Estimates, from a fitted model

# ML-estimated enthalpy of formation from the elements [eV/atom]; ML-estimated volume per atom [Å³]
Ga3Th | -0.54, 20.8
Na2S4U | -1.4, 24.1
Cd2U | -0.07, 23.4
Cr2U | 0.07, 15.64
lanthanum polonide (LaPo) | -1.6, 35.0
americium tribromide (AmBr3) | -2.0, 29.6
NpN6 | 0.16, 15.18
Th2La | -0.03, 34.9
Sm2Th2O7 (space group Fd-3m) | -4.0, 15.06
PuKCs2Cl6 | -2.4, 35.5
PuSi0.5Cu1.5 | -0.40, 17.36
Np2S5 (space group C2/c, No. 15) | -1.5, 21.0
Pr2.98Pu0.02Fe5Se12 | -1.1, 22.8
NpP4 | -0.65, 18.74
ThDyO11 | -1.5, 15.29
RhTh2 | -0.65, 26.6